Estimates for ideal, clean interfaces

At the ML-r²SCAN+rVV10 level, tetragonal yttrium disilicide (001) on a Co2MnAl(100) substrate shows a work of separation of 4.5 J/m².
According to ML-r²SCAN+rVV10, silver(111) on a dicesium trisulfide (010) substrate (remark: this method failed a lab check: work of separation) has a work of separation of 0.38 J/m².
At the ML-r²SCAN+rVV10 level, Nb3Au(110) on a Sr3BiN(110) substrate (remark: this method failed a lab check: work of separation) shows a work of separation of 2.53 J/m².
At the ML-r²SCAN+rVV10 level, the rock salt-type zirconium carbide (110)–barium(110) interface (remark: this method has passed no lab check, and failed one on pairs that react) shows a work of separation of 2.04 J/m².
At the ML-r²SCAN+rVV10 level, molybdenum digermanide (100) on an YZn(111) substrate shows a work of separation of 2.81 J/m².
According to ML-r²SCAN+rVV10, LaNi2(100) on a ditantalum nitride (10-10) substrate has a work of separation of 3.6 J/m².
According to ML-r²SCAN+rVV10, I4/mcm W5Si3(101) on Pm-3m ZrRh3(111) has a work of separation of 4.98 J/m².
According to ML-r²SCAN+rVV10, MgPd(111) on a molybdenum diselenide (0001) substrate (remark: this method failed a lab check: work of separation) has a work of separation of 1.01 J/m².
At the ML-r²SCAN+rVV10 level, vanadium nitride (100) on an AlInN2(010) [wurtzite (10-10)] substrate (remark: this method failed a lab check: work of separation) shows a work of separation of 1.73 J/m².
At the ML-r²SCAN+rVV10 level, I4/mmm Pr2O2Te(101) on R-3m CuInO2(01-12) shows a work of separation of 0.98 J/m².
At the ML-r²SCAN+rVV10 level, LaCd(110) on a lithium(100) substrate shows a work of separation of 1.19 J/m².
At the ML-r²SCAN+rVV10 level, copper dialuminide (101) on a rhodium(100) substrate shows a work of separation of 4.89 J/m².
According to ML-r²SCAN+rVV10, iridium(111) on a barium chloride (100) substrate (remark: this method failed a lab check: work of separation) has a work of separation of 0.74 J/m².
According to ML-r²SCAN+rVV10, P6422 TaSi2(0001) on C2/m NbAs2(001) has a work of separation of 3.37 J/m².
According to ML-r²SCAN+rVV10, C2/m MgMoO4(110) on I-42m Cu2ZnGeSe4(101) has a work of separation of 0.27 J/m².
According to ML-r²SCAN+rVV10, LaMg3(110) on a cobalt triantimonide (110) substrate (remark: this method failed a lab check: work of separation) has a work of separation of 2.11 J/m².
At the ML-r²SCAN+rVV10 level, actinium(110) on a titanium aluminide (110) substrate shows a work of separation of 1.74 J/m².
At the ML-r²SCAN+rVV10 level, gold(111) on a rubidium chloride (100) substrate (remark: this method failed a lab check: work of separation) shows a work of separation of 0.4 J/m².
According to ML-r²SCAN+rVV10, La2BiO2(103) on a zirconium tritelluride (001) substrate has a work of separation of 0.8 J/m².
According to ML-r²SCAN+rVV10, CuPd(110) on MgWO4(−111) (wolframite structure) (remark: this method failed a lab check: a work of adhesion's change between two substrates) has a work of separation of 0.92 J/m².
At the ML-r²SCAN+rVV10 level, aluminum(100) on a LaGa2(10-12) substrate shows a work of separation of 1.84 J/m².
According to ML-r²SCAN+rVV10, Ru5Si3(100) on a titanium dioxide (101) (I41/amd) substrate (remark: this method failed a lab check: work of separation) has a work of separation of 1.69 J/m².
At the ML-r²SCAN+rVV10 level, K(110) on Ga-ended Ti2GaC(0001) (211 MAX structure) (remark: this method has passed no lab check, and failed one on pairs that react) shows a work of separation of 0.89 J/m².
According to ML-r²SCAN+rVV10, iridium oxide (110) on a gallium antimonide (100) substrate (remark: this method failed a lab check: work of separation) has a work of separation of 2.01 J/m².